Estimated by a model fitted to DFT

orthorhombic CoB (210) on tetragonal NbAs (001)
functional: estimated r2SCAN+rVV10
work of interfacial separation: 4.6 J/m²

P63/mmc Sc2O2S(0001) on R3m GeTe(11-20)
functional: estimated r2SCAN+rVV10
work of interfacial separation: 0.32 J/m²

tetragonal Y$_2$BiO$_2$ (001) on hexagonal Hf (0001)
functional: estimated r2SCAN+rVV10
work of interfacial separation: 2.99 J/m²

tetragonal RbN$_3$ (112) on hexagonal MoSe$_2$ (0001)
functional: estimated r2SCAN+rVV10
work of interfacial separation: 0.23 J/m²